Rough figures, taken from calculations and perturbed at random

approximate r²SCAN run on corundum alumina [R-3c, rhombohedral], diffusion of O-site N via O vacancies, charge state +1 finished: migration barrier for 3D diffusion = 2.57 eV
approximate HSE run on α-quartz GeO2 [P3121], F on O's site next to a vacancy of Ge (remark: a lower state of F_O–v_Ge(+2) may be missing; F_O–v_Ge(+1) can rearrange into a lower defect; F_O–v_Ge can rearrange into a lower defect) finished: trap level Et − Ev (2+/+) = 1.58 eV
approximate HSE run on monoclinic hafnium oxide [P21/c, monoclinic], complex formed by a substitutional Sr impurity at the Hf site and the H interstitial (Sr_{Hf}–H_{i}) finished: pairing energy ((Sr_{Hf}-H_{i}) (q = -3) from Sr_{Hf} (q = -2) + H_{i} (q = -1), positive means attraction) = -0.08 eV
approximate HSE run on rutile (titanium dioxide), complex formed by a substitutional F impurity at the O site and a substitutional Mg impurity at the Ti site (FO–MgTi) (remark: sensitive to the host's soft mode) finished: pairing energy ((F_{O}-Mg_{Ti}) (q = -1) from F_{O} (q = +1) + Mg_{Ti} (q = -2), positive means attraction) = 0.5 eV
approximate HSE run on gallium arsenide, complex formed by Ga on the As site and a substitutional Te impurity at the As site (GaAs–TeAs) finished: trap level Et − Ev (0/−) = 0.27 eV
approximate HSE run on 4H-silicon carbide, complex formed by a substitutional B impurity at the Si site and a substitutional Mg impurity at the Si site (BSi–MgSi) (remark: B_Si–Mg_Si can rearrange into a lower defect) finished: trap level Et − Ev (2−/3−) = 1.91 eV
approximate HSE run on ordered Hf0.5Zr0.5O2 [Pc, monoclinic], complex formed by a substitutional Sc impurity at the Hf site and a substitutional W impurity at the Hf site (ScHf–WHf), an ordered alloy finished: pairing energy (neutral defects, positive means attraction) = 2.95 eV
approximate HSE run on β-Ga2O3 [C2/m], Si on Ga's site next to interstitial H finished: pairing energy ((Si_{Ga}-H_{i}) (q = 0) from Si_{Ga} (q = +1) + H_{i} (q = +1) + 2 e⁻, positive means attraction) = 0.39 eV
approximate HSE run on BN [P63/mmc], Mo migration by the interstitial mechanism, hexagonal, charge +2, unpaired electrons: 2 finished: Em in the (0 0 1) plane = 1.9 eV
approximate HSE run on wurtzite GaN [P63mc], Ca on Ga's site next to a vacancy of N finished: pairing energy ((Ca_{Ga}-V_{N}) (q = +2) from Ca_{Ga} (q = 0) + V_{N} (q = +2), positive means attraction) = 2.12 eV
approximate HSE run on diamond-cubic Ge [Fd-3m], S on Ge's site next to S on Ge's site finished: pairing energy (neutral defects, positive means attraction) = 1.61 eV
approximate HSE run on aluminum nitride, complex formed by a substitutional Zn impurity at the Al site and a substitutional Zr impurity at the Al site (ZnAl–ZrAl) (remark: at or just beyond a band edge in HSE06) finished: trap level Et − Ev (−/2−) = 5.8 eV
approximate HSE run on 2H-molybdenum disulfide, complex formed by a substitutional C impurity at the S site and a substitutional F impurity at the S site (CS–FS) finished: pairing energy ((C_{S}-F_{S}) (q = -2) from C_{S} (q = -1) + F_{S} (q = -1), positive means attraction) = 0.91 eV
approximate HSE run on silicon, complex formed by substitutional Sn and substitutional Zn (SnSi–ZnSi) finished: pairing energy (neutral defects, positive means attraction) = 0.15 eV
approximate HSE run on rutile tin dioxide, complex formed by a substitutional Sb impurity at the Sn site and an O vacancy (SbSn–VO) finished: pairing energy ((Sb_{Sn}-V_{O}) (q = +1) from Sb_{Sn} (q = +1) + V_{O} (q = 0), positive means attraction) = 0.89 eV
approximate HSE run on bixbyite indium oxide [Ia-3, cubic], complex formed by a substitutional Ga impurity at the In site and an In vacancy (GaIn–VIn) (remark: the host may rearrange around Ga_In–v_In(+1)) finished: trap level Et − Ev (+/0) = 0.7 eV